Estimated by a model fitted to DFT

- W2C(111)/Nb3B2(100): surrogate r2SCAN+rVV10 work of interfacial separation 5.15 J/m2